Estimates, from a fitted model

# ML-estimated band gap [eV]; ML-estimated bulk modulus [gigapascals]
Ag10Hg2Sb4S13 1.8, 32.5
V3Ir4Sb4 0.63, 152
NaZn4(BiS3)3 1.6, 45.0
Tb4GaPS9 2.4, 69
KRb2EuZnCl8 2.9, 19.4
RbLaGeTe4 1.3, 16.8
PbLaO2N 1.9, 90
Ca2SbInO6 (#14) 4.0, 158
Mn0.96Cu0.04O 3.5, 147
Nb0.1Ni0.9O 3.3, 189
Na5P(S2Cl)2 3.6, 24.0
SrSc2MnTe5 0.75, 39.8
Cu2CdSn0.39Si0.61S4 2.0, 78
LiBr0.1I0.9 5.8, 20.6
BiFe0.93Ni0.07O3 2.3, 99
Ho1.9Y0.1O3 5.5, 150
Rb2Zn2.5Cd0.5S4 3.5, 34.4
Sr3Gd2P4S16 3.3, 39.1
CaGeO2 2.9, 66
Mg0.1Mn1.9O3 1.7, 174
Li2EuSiH0.05O3.95 3.0, 88
Co0.1Sn0.9S2 (#164) 1.8, 33.4
Ba4AlS8 (#216) 2.7, 43.5
Cu2TeS3 1.3, 51
Nb2Tl3CuTe0.6Se11.4 0.9, 27.8
Pb0.92Sr0.08Se0.937O0.059 (#225) 0.44, 51
Ag2Cd3Te4 (Ibam) 1.2, 37.0
Li2Cd(GeSe3)2 2.3, 31.0
Mg2SnGeSb4 0.67, 47.2
Sr2PrAsO6 4.3, 132
NaTa2PtS10 1.5, 26.8
K4Sb2O11 3.8, 35.3